Estimated by a model fitted to DFT

## cubic CoSi(111) grown on MoSi2-type OsAl2(001)
ML-predicted r²SCAN+rVV10 results
remark: this method failed a lab check: work of separation
work of separation per unit area: 4.01 J m⁻²

## bcc Cr(111) grown on cubic TiN(100)
ML-predicted r²SCAN+rVV10 results
work of separation per unit area: 2.71 J m⁻²

## β-DyH2(110) grown on monoclinic Pt5Se4(001)
ML-predicted r²SCAN+rVV10 results
work of separation per unit area: 2.01 J m⁻²

## D03 LaMg3(110) grown on columbite-type CaNb2O6(010)
ML-predicted r²SCAN+rVV10 results
remark: this method failed a lab check: work of separation
work of separation per unit area: 1.48 J m⁻²

## I4/mcm CuAl2(211) on Pm-3m SrHg(111)
ML-predicted r²SCAN+rVV10 results
work of separation per unit area: 1.7 J m⁻²

## monoclinic Ti8Se3(001) grown on D03 Fe3Si(110)
ML-predicted r²SCAN+rVV10 results
work of separation per unit area: 3.15 J m⁻²

## orthorhombic LaInO3(100) grown on tetragonal PrOI(001)
ML-predicted r²SCAN+rVV10 results
work of separation per unit area: 0.29 J m⁻²

## body-centered cubic Li(110) grown on hexagonal Dy(10-10)
ML-predicted r²SCAN+rVV10 results
work of separation per unit area: 1.33 J m⁻²

## anti-K2NiF4-type Ca4P2O(001) grown on orthorhombic ZnCl2(010)
ML-predicted r²SCAN+rVV10 results
work of separation per unit area: 1.08 J m⁻²

## orthorhombic FeB(110) grown on cubic TaN(100)
ML-predicted r²SCAN+rVV10 results
work of separation per unit area: 2.51 J m⁻²

## Fddd TiSi2(111) on Pnma TiB(101)
ML-predicted r²SCAN+rVV10 results
work of separation per unit area: 4.06 J m⁻²

## orthorhombic BaPd(010) grown on cubic Pd3Sn(100)
ML-predicted r²SCAN+rVV10 results
work of separation per unit area: 2.01 J m⁻²